Neural-network predictions for known or invented materials:

When amorphous Zr43Li35Ba22 oxide is calculated with ML-r2SCAN+rVV10 (remark: a learned potential made the glass), the elastic modulus (E) is 78 GPa.
We ran ML-r2SCAN on Cu2SrBaS3 (P2_1, No. 4) and found that its E_form is -1.46 eV/atom.
When AcLaNa2O2N2H2 (P-3m1, No. 164) (temperature: 300) is calculated with ML-r2SCAN, the direction-averaged phonon thermal conductivity of the isotopically pure crystal at 300 K from the Boltzmann transport equation with r2SCAN is 3.13 W/(m·K).
We ran ML-r2SCAN+U on Ra2Ca3Si2Rh6O21 (Pmma) and found that its direction-averaged coefficient of linear thermal expansion (CLTE) at 300 K is 8.2 ppm/°C.
We ran ML-HSE06 on Ba2SiSe4 (I4/mmm, No. 139) and found that its ε_∞ is 5.77.
We ran ML-r2SCAN with HSE06 band edges on ErBi on Si(001), with Te segregated at the interface (remark: this method failed a lab check; 4f levels left out) and found that its n-type SBH is 0.24 eV.
We ran ML-r2SCAN on P and Pd on each other's sites in PdP2 (Pa-3) (charge: 0) and found that its total energy change on exchanging the positions of two nearby atoms is 3.16 eV.
When Fe on Ni's site in CaNi3O4 (P-43m) is calculated with ML-r2SCAN with HSE06 band edges (remark: further charges may be stable), the charge-state transition level (+/0) referenced to the VBM is 1.84 eV.
We ran ML-r2SCAN on ordered Sn0.5Si0.5 (F-43m, No. 216) and found that its effective mass of electrons is 0.225 m₀.
When amorphous (SnO2)0.751(Ga2O3)0.156(GeO2)0.092 is calculated with ML-r2SCAN+rVV10 (remark: a learned potential made the glass), the mass density is 6.16 g/cm3.
We ran ML-r2SCAN on Mg6AuPt (C2/m) and found that its plasma frequency is 6.31 eV.
When Ag6Cd5Hf5Li4S20 (P-42m, No. 111) is calculated with ML-HSE06, the predicted band gap is 2.67 eV.
We ran ML-r2SCAN on a neutral O vacancy in TaAuO4 (I4/mcm, No. 140) (in the oxygen-rich limit) and found that its defect formation enthalpy ΔH_f is 2.28 eV.
When ML MoS2 on a RhTe2 electrode is calculated with ML-r2SCAN+rVV10 with HSE06 band edges (remark: this method failed a lab check), the n-type SBH is 0.81 eV.
We ran ML-r2SCAN+rVV10 on a (12-2) slab of CuCrLi2O4 (P2_1/c, No. 14) and found that its VBM depth below vacuum is 4.63 eV.
When amorphous Fe74Co7B19 (at.%) is calculated with ML-r2SCAN (remark: a learned potential made the glass), the mass density is 7.46 g/cm3.
We ran ML-r2SCAN on Mo on BeTe(110) and found that its interfacial energy is 1.62 J/m^2.
When Ag12ICl7F12 (Cm, No. 8) is calculated with ML-PBEsol+U (remark: without LO-TO splitting), the top zone-centre optical mode is 387 1/cm.
We ran ML-r2SCAN on AlLaSrGeO6 (Pc, No. 7) and found that its E_form is -3.05 eV/atom.
When Pd8Si2Se (P3m1, No. 156) is calculated with ML-r2SCAN, the ρ(300 K) is 27.2 μΩ·cm.
When a GaSb0.9375As0.0625/InSb0.375P0.625 heterostructure (substrate: GaSb(001)) is calculated with ML-HSE06 + SOC (remark: this method failed a lab check), the conduction band offset (second layer relative to the first layer) is -0.36 eV.
We ran ML-r2SCAN+rVV10 on a learned potential's paths on Sb migration by the vacancy mechanism in Sb2Te2O (R-3m) (charge: 3, path: the easiest) and found that its diffusion energy barrier is 1.01 eV.
When In2WO7 (Pmc2_1, No. 26) is calculated with ML-r2SCAN, the clamped-ion permittivity ε_∞ computed with the r2SCAN functional is 4.38.
When Rh(001)/TiAl-terminated Ti3AlN(001) is calculated with ML-r2SCAN+rVV10 (remark: this method failed a lab check), the separation work is 5.43 J/m^2.